Estimates for ideal, clean interfaces

Compound  Method  Remark  Interface separation energy [J m⁻²]
ScPt (111) with a ZrRu (110) overlayer  ML-predicted r²SCAN+rVV10  -  3.4
Sb2Se3 (101) with a PtGe2 (010) overlayer  ML-predicted r²SCAN+rVV10  this method failed a lab check: work of separation  0.7
InGaN2 (010) [wurtzite (10-10)] with a Pa (110) overlayer  ML-predicted r²SCAN+rVV10  this method failed a lab check: work of separation  3.9
Fd-3m YRh2(100) on Fm-3m ScS(100)  ML-predicted r²SCAN+rVV10  -  2.1
PdF4 (010) with a TaN (10-10) [P-6m2] overlayer  ML-predicted r²SCAN+rVV10  this method failed a lab check: work of separation  4.2
CrSb (0001) with a Li (100) overlayer  ML-predicted r²SCAN+rVV10  -  1.8
Immm Nb3B4(001) on R-3m Sb(01-15)  ML-predicted r²SCAN+rVV10  -  2.7
BaPd (010) with a Ti5Al2C3 (0001) overlayer  ML-predicted r²SCAN+rVV10  -  1.9
Au (100) with a LaH2 (111) overlayer  ML-predicted r²SCAN+rVV10  -  2.4
I4/mmm Ba2ZrO4(001) on Fm-3m PbSe(100)  ML-predicted r²SCAN+rVV10  -  0.9
BaSiN2 (010) with an IrO2 (100) overlayer  ML-predicted r²SCAN+rVV10  this method failed a lab check: work of separation  1.4
NiSb2 (110) with a ThNi2 (10-10) overlayer  ML-predicted r²SCAN+rVV10  -  3.7